Estimates for ideal, clean interfaces

{"formula": "I4/mmm TaNi2(001) on Pm-3m TlBr(100)", "xc": "ML-estimated r2SCAN+rVV10", "remark": "this method failed a lab check: work of separation", "separation work [J/m^2]": 0.8}
{"formula": "Sc(0001) on CaMoO4(112) (scheelite structure)", "xc": "ML-estimated r2SCAN+rVV10", "remark": "this method failed a lab check: a work of adhesion's change between two substrates", "ideal work of separation (W_sep) [J/m^2]": 2.9}
{"formula": "TiTc(111)/Nb₄AlC₃(0001)", "xc": "ML-estimated r2SCAN+rVV10", "separation work [J/m^2]": 4.6}
{"formula": "Pm-3m HoMg(100) on I4/mmm Ca4Bi2O(001)", "xc": "ML-estimated r2SCAN+rVV10", "remark": "this method failed a lab check: work of separation", "separation work [J/m^2]": 1}
{"formula": "silver(100)/monoclinic bismuth vanadate (010)", "xc": "ML-estimated r2SCAN+rVV10", "remark": "this method failed a lab check: work of separation", "separation work [J/m^2]": 0.8}
{"formula": "cerium(001)/strontium molybdate(IV) (110)", "xc": "ML-estimated r2SCAN+rVV10", "remark": "this method has passed no lab check, and failed one on pairs that react", "ideal work of separation (W_sep) [J/m^2]": 2.9}
{"formula": "palladium monosilicide (101)/LaCuO₂(11-20)", "xc": "ML-estimated r2SCAN+rVV10", "remark": "this method failed a lab check: work of separation", "separation work [J/m^2]": 1}
{"formula": "lanthanum tristannide (100)/ScAuSn(100)", "xc": "ML-estimated r2SCAN+rVV10", "remark": "this method failed a lab check: work of separation", "separation work [J/m^2]": 2.1}